Estimated by a model fitted to DFT

Task: estimate the ML-estimated r2SCAN result for interstitially diffusing Hf carrying total charge +2 in SnO2 (rutile).
Answer: migration barrier 1.82 eV

Q: What does ML-predicted r2SCAN give for Te_O with a neighbouring V_O in charge state -2 in SiO2 (α-quartz)?
A: The energy barrier for diffusion (excluding formation) is 4.91 eV.

Task: estimate the estimated HSE06 result for nitrogen migration by the interstitial mechanism in HfO2 [P21/c] (monoclinic, charge -1).
Answer: migration barrier 2.09 eV

Q: What does surrogate HSE06 give for the -2 state of Se substituting As and migrating via a As vacancy in AlAs (zinc-blende)?
A: The migration barrier is 2.93 eV.

Task: estimate the ML-predicted HSE06 result for O atom at an interstitial site, q = -2 in MoS2 [P63/mmc] (bulk 2H).
Answer: energy barrier for diffusion (excluding formation) 1.43 eV

Task: estimate the estimated r2SCAN result for the Zn_N-V_N pair in ZrN (rock-salt).
Answer: diffusion barrier 3.59 eV

Q: What does estimated r2SCAN give for the +4 state of Ru on interstitial sites in tetragonal ZrO2?
A: The rate-limiting migration barrier is 2.74 eV.

Q: What does ML-predicted r2SCAN give for interstitially diffusing Ga carrying total charge +3 in YF3 [Pnma] (orthorhombic)?
A: The diffusion barrier is 1.56 eV.

Task: estimate the surrogate HSE06 result for interstitially diffusing Cr carrying total charge 0 in BN [P63/mmc] (hexagonal).
Answer: migration barrier 0.33 eV

Q: What does ML-predicted HSE06 give for interstitial I atoms carrying total charge -1 in bulk 2H-WS2?
A: The migration barrier is 1.14 eV.

Task: estimate the ML-r2SCAN result for interstitial sulfur diffusion in ZnSe [F-43m] (zinc-blende, charge +2).
Answer: kinetic barrier to long-range diffusion 0.83 eV

Q: What does estimated r2SCAN give for Sn migration by the vacancy mechanism in SiC [P63mc] (4H, on Si's site, paired with a vacancy of Si, charge +2)?
A: The rate-limiting migration barrier is 6.61 eV.

Task: estimate the surrogate r2SCAN result for the +3 state of the N interstitial in ZnO [P63mc] (wurtzite).
Answer: rate-limiting migration barrier 1.41 eV

Task: estimate the ML-estimated HSE06 result for diffusing Ge interstitials carrying total charge 0 in BAs (zinc-blende).
Answer: migration barrier 1.52 eV

Q: What does ML-estimated r2SCAN give for the +1 state of La on interstitial sites in silicon?
A: The migration barrier is 1.5 eV.

Q: What does surrogate r2SCAN give for interstitial Mn diffusion in HfZrO4 [Pc] (ordered ferroelectric, charge 0)?
A: The energy barrier for diffusion (excluding formation) is 1.86 eV.

Task: estimate the ML-HSE06 result for the 0 state of Mn_int in crystalline InGaZnO4, with Ga and Zn ordered in rows.
Answer: migration enthalpy 0.41 eV

Task: estimate the surrogate HSE06 result for the interstitial Fe atom in charge state 0 in In2O3 [Ia-3] (bixbyite).
Answer: energy barrier for diffusion (excluding formation) 0.82 eV

Task: estimate the ML-predicted r2SCAN result for the Lu_Al–V_Al complex, q = -3 in α-Al2O3.
Answer: migration barrier 2.57 eV

Task: estimate the ML-predicted HSE06 result for substitutional Sr on the Zn sublattice diffusing with a Zn vacancy, q = -2 in ZnTe (zinc-blende).
Answer: diffusion barrier 1.7 eV

Task: estimate the estimated HSE06 result for the +1 state of Re on the Ga site paired with a Ga vacancy in wurtzite GaN.
Answer: migration barrier 3.07 eV

Task: estimate the surrogate r2SCAN result for barium migration by the interstitial mechanism in Si3N4 [P63/m] (β-phase, charge +2).
Answer: long-range migration barrier 0.18 eV

Task: estimate the ML-estimated r2SCAN result for the interstitial La atom [+3] in garnet Y3Al5O12.
Answer: hopping barrier for long-range diffusion 1.6 eV

Q: What does ML-predicted r²SCAN give for interstitial vanadium diffusion in wurtzite BeO [P63mc] (q = +1)?
A: The migration barrier is 1.74 eV.